Approximate values from a learned model for known or invented materials (not first-principles results):

compound  symmetry  case  theory  remark  transition level above valence band (0/-1) [eV]
monoclinic Li2 Se1  C2/m, no. 12  $\mathrm{As_{Li}}$  ML-HSE06 hybrid DFT  further charges may be stable  2.93
rhombohedral Ba1 F6 Sn1  R$\bar{3}$, no. 148  $\mathrm{Si_{Sn}}$  ML-r2SCAN with HSE06 band edges  further charges may be stable  7.17
CuAu-ordered CuAlS$_{2}$  -  $\mathrm{N_{S}}$  ML-HSE06 hybrid DFT  further charges may be stable  0.69
monoclinic Ca2 O8 Ti3  C2/m, no. 12  $\mathrm{Cr_{Ti}}$  ML-r2SCAN with HSE06 band edges  further charges may be stable  2.30
cubic Ce1 O2  Fm$\bar{3}$m, no. 225  $\mathrm{N_{O}}$  ML-DD-RSH-CAM  further charges may be stable  2.44
AgGaSe2  I-42d  Ag on Ga's site  ML-r2SCAN+rVV10 with HSE06 band edges  further charges may be stable  0.52
CuSCN  P63mc  Si on N's site  ML-r2SCAN with HSE06 band edges  further charges may be stable  1.51
Zr2MoO7  P4/mbm  Mg on Zr's site  ML-r2SCAN with HSE06 band edges  further charges may be stable  0.92